A fitted model's guesses for materials that may not exist (not calculations)

Crystal  Symmetry  System  Theory  Remark  Result
C<sub>20</sub>H<sub>16</sub>I<sub>2</sub>CuN<sub>8</sub>O<sub>8</sub>  P-1  -  ML-r2SCAN+rVV10  -  density-of-states mass m<sub>d</sub>* for holes 7.9 m_e
Zn<sub>2</sub>Ga<sub>7</sub>CuAs<sub>2</sub>Se<sub>7</sub>S<sub>3</sub>  C2  v<sub>Se</sub>, growth conditions giving the lowest defect formation energy  ML-r2SCAN with HSE06 band edges  further charges may be stable  ΔE<sub>f</sub>(q = +2) with the Fermi energy at the VBM 1.24 eV
MgCdIn4Te4Se4  Cm  at 300 K  ML-r2SCAN+rVV10  -  four-phonon percentage of the total scattering rate of heat-carrying phonons 15.3
Ca2InNbO6  C2/m  -  ML-r2SCAN + SOC  -  spin splitting of the conduction band 0.0 meV
CsRbSe  P4/nmm  -  ML-r2SCAN + SOC  -  spin splitting of the conduction band 0.0 meV
YHfIr<sub>10</sub>  Pmmm  -  ML-r2SCAN  -  ρ<sub>0λ</sub> along the best axis 7.2 ×10⁻¹⁶ Ω m²
NbB(111) (CrB type)–Ni(001) interface  -  -  ML-r2SCAN+rVV10  this method failed a lab check  Young contact angle θ<sub>Y</sub> 49 degrees
YNiSn  Pnma  -  ML-r2SCAN  -  crystallographic density D<sub>x</sub> 7.26 g cm⁻³
Zn<sub>4</sub>ThN<sub>4</sub>  I422  -  ML-HSE06  -  estimated energy gap including spin-orbit interaction 1.66 eV
Ca2Sr2Sb2O  I4/mmm  -  ML-r2SCAN+rVV10  -  elastic modulus c<sub>11</sub> 107 GPa
InAlTe<sub>3</sub>  Cc  -  ML-r2SCAN+rVV10 shifted to the HSE06 gap  -  direct absorption edge (α = 1 μm⁻¹) 1.83 eV
Br2O3  Fdd2  interstitial Au  ML-HSE06  further charges may be stable  (+1/0) charge transition level below the CBM 1.44 eV
amorphous Ga<sub>26</sub>N<sub>41</sub>H<sub>33</sub> (at.%, density 2.027 g/cm³)  -  -  ML-r2SCAN+rVV10  a learned potential made the glass; the potential biases the coordination  mean coordination number 4.2
Ba<sub>2</sub>Nd<sub>2</sub>Be<sub>2</sub>Al<sub>2</sub>GeO<sub>12</sub>  I4mm  at T = 300 K  ML-r2SCAN  -  phonon frequency at which cumulative κ<sub>lat</sub> reaches 90% of the total 301 cm⁻¹
Ba2NbWO6  P21/c  -  ML-HSE06  -  birefringence Δn 0.053
Sr2Pt4SnSi3  P-4m2  -  ML-r2SCAN  -  crystallographic density D<sub>x</sub> 10.0 g cm⁻³